Surrogate-model predictions

1. ordered Hf$_{0.5}$Zr$_{0.5}$O$_{2}$ (space group Pc, monoclinic), substitutional In on the Zr site neighboring substitutional Re on the Hf site, ordered alloy phase: ML-estimated HSE06 (remark: shallow levels aren't counted) (-3/-4) charge transition level above the VBM 5.21 eV
2. tetragonal SrTiO$_{3}$ (space group I4/mcm, tetragonal), substitutional Be on the Sr site neighboring substitutional Ga on the Sr site: estimated HSE06 (remark: shallow levels aren't counted) (+1/-1) charge transition level above the VBM 3.16 eV
3. θ-Al2O3 (space group C2/m), Se on O's site next to a vacancy of Al: surrogate HSE06 (remark: shallow levels aren't counted) (-2/-3) charge transition level above the VBM 3.72 eV
4. Si2N2O (space group Cmc21), Y on Si's site next to interstitial Be: ML-predicted HSE06 (remark: shallow levels aren't counted) (+1/-1) charge transition level above the VBM 4.82 eV
5. tetragonal GeO$_{2}$, substitutional La on the Ge site neighboring a Ni interstitial defect: ML-estimated HSE06 (remark: shallow levels aren't counted) (+2/+1) charge transition level above the VBM 0.28 eV
6. 4H-SiC (space group P6$_{3}$mc, hexagonal), substitutional Ge on the Si site neighboring substitutional Ru on the C site: ML-estimated HSE06 (remark: shallow levels aren't counted) (+2/+1) charge transition level above the VBM 1.68 eV
7. monoclinic ZrO2 (space group P21/c), C on O's site next to P on Zr's site: ML-predicted HSE06 (remark: shallow levels aren't counted) (-1/-3) charge transition level above the VBM 4.85 eV
8. monoclinic HfO2 (space group P21/c), Y on Hf's site next to interstitial K: surrogate HSE06 (remark: shallow levels aren't counted) (0/-2) charge transition level above the VBM 5.68 eV